Estimates for ideal, clean interfaces

Formula & Functional & Remark & Work of separation [J m⁻²] \\
\hline
MoTe$_{2}$ (0001) [P6$_{3}$/mmc]/KCuO$_{2}$ (110) [Cmcm] interface & ML-estimated r²SCAN+rVV10 & - & 0.2 \\
Fm-3m YB12(110) on Cmcm NiB(010) & ML-estimated r²SCAN+rVV10 & - & 3 \\
TbHg (100) [Pm$\bar{3}$m]/Pt (111) [Fm$\bar{3}$m] interface & ML-estimated r²SCAN+rVV10 & - & 4.8 \\
Ba$_{4}$Sb$_{2}$O (101) [I4/mmm]/IrF$_{3}$ (01$\bar{1}$2) [R$\bar{3}$c] interface & ML-estimated r²SCAN+rVV10 & - & 1.9 \\
Au (110) [Fm$\bar{3}$m]/Co$_{2}$MnGe (110) [Fm$\bar{3}$m] interface & ML-estimated r²SCAN+rVV10 & - & 2.9 \\
Fm-3m HoN(100) on I41/a SrMoO4(001) & ML-estimated r²SCAN+rVV10 & - & 0.7 \\
YPt$_{3}$ (100) [Pm$\bar{3}$m]/KLaO$_{2}$ (10$\bar{1}$4) [R$\bar{3}$m] interface & ML-estimated r²SCAN+rVV10 & this method failed a lab check: work of separation & 1.1 \\
HoRh (110) [Pm$\bar{3}$m]/CdSe (11$\bar{2}$0) [P6$_{3}$mc] interface & ML-estimated r²SCAN+rVV10 & this method failed a lab check: work of separation & 1.7 \\
Cu (100) [Fm$\bar{3}$m]/Sr$_{4}$As$_{2}$O (001) [I4/mmm] interface & ML-estimated r²SCAN+rVV10 & this method failed a lab check: work of separation & 1.2 \\
SrCl$_{2}$ (111) [Fm$\bar{3}$m]/Na$_{2}$O (111) [Fm$\bar{3}$m] interface & ML-estimated r²SCAN+rVV10 & - & 0.2 \\
Fm-3m PaAs(100) on Pn-3m Cu2O(110) & ML-estimated r²SCAN+rVV10 & this method failed a lab check: work of separation & 2.3 \\
Fm-3m CoSi2(110) on Pm-3m YbHg(100) & ML-estimated r²SCAN+rVV10 & - & 2.9 \\
TiH$_{2}$ (101) [I4/mmm]/SrTe (100) [Fm$\bar{3}$m] interface & ML-estimated r²SCAN+rVV10 & this method failed a lab check: work of separation & 0.6 \\
ScB$_{2}$ (10$\bar{1}$1) [P6/mmm]/TiW (100) [Fd$\bar{3}$m] [bcc (100)] interface & ML-estimated r²SCAN+rVV10 & - & 3.7 \\
PtSe$_{2}$ (0001) [P$\bar{3}$m1]/LuPd (111) [Pm$\bar{3}$m] interface & ML-estimated r²SCAN+rVV10 & - & 1.9 \\
HfZrO$_{4}$ (001) [P$\bar{1}$] [baddeleyite (001)]/InGaN$_{2}$ (010) [Pmc2$_{1}$] [wurtzite (10-10)] interface & ML-estimated r²SCAN+rVV10 & - & 1.7 \\
I4/mcm Mo2B(001) on R-3m NaLuS2(10-14) & ML-estimated r²SCAN+rVV10 & this method failed a lab check: work of separation & 1.5 \\
Sb$_{2}$S$_{3}$ (101) [Pnma]/LiC (011) [Immm] interface & ML-estimated r²SCAN+rVV10 & - & 0.3 \\
R-3c LaCuO3(01-12) on I4/mmm Ba2HfS4(001) & ML-estimated r²SCAN+rVV10 & this method failed a lab check: work of separation & 1.2 \\
Ti$_{5}$Te$_{4}$ (100) [I4/m]/ThNi$_{2}$ (10$\bar{1}$0) [P6/mmm] interface & ML-estimated r²SCAN+rVV10 & - & 2.1 \\
CuS$_{2}$ (100) [Pa$\bar{3}$]/CuInS$_{2}$ (110) [I$\bar{4}$2d] interface & ML-estimated r²SCAN+rVV10 & this method failed a lab check: work of separation & 0.5 \\
Co$_{2}$Al$_{9}$ (101) [P2$_{1}$/c]/GaN (0001)B [P6$_{3}$mc] interface & ML-estimated r²SCAN+rVV10 & this method failed a lab check: work of separation & 3.1 \\
Pm (0001) [P6$_{3}$/mmc]/C (111) [Fd$\bar{3}$m] interface & ML-estimated r²SCAN+rVV10 & this method failed a lab check: work of separation & 3.8 \\
SrPd$_{2}$ (100) [Fd$\bar{3}$m]/ErMg (110) [Pm$\bar{3}$m] interface & ML-estimated r²SCAN+rVV10 & - & 2.7 \\
Fm-3m Pd(100) on Fm-3m ThO2(111) & ML-estimated r²SCAN+rVV10 & this method failed a lab check: work of separation & 1.4 \\
FeB (210) [Pnma]/GaAs (100) [F$\bar{4}$3m] interface & ML-estimated r²SCAN+rVV10 & this method failed a lab check: work of separation & 1.5 \\
F-43m InP(100) on P4/nmm Ba2OTe(001) & ML-estimated r²SCAN+rVV10 & - & 0.5 \\
FeAs$_{2}$ (001) [Pnnm]/RuP$_{2}$ (010) [Pnnm] interface & ML-estimated r²SCAN+rVV10 & - & 2.8 \\
ThCl$_{4}$ (101) [I4$_{1}$/amd]/KCuO$_{2}$ (010) [Cmcm] interface & ML-estimated r²SCAN+rVV10 & - & 0.2 \\
Nb$_{4}$N$_{5}$ (100) [I4/m]/SrAgP (10$\bar{1}$0) [P6$_{3}$/mmc] interface & ML-estimated r²SCAN+rVV10 & this method failed a lab check: work of separation & 1.1 \\
orthorhombic ScAlO3 (100) deposited on rhombohedral BaSnF6 (10-10) & ML-estimated r²SCAN+rVV10 & - & 0.9 \\
interface between TiAl (101) and Ta$_{2}$O$_{5}$ (100) (B-type pentoxide structure) & ML-estimated r²SCAN+rVV10 & this method failed a lab check: a work of adhesion's change between two substrates & 1.7 \\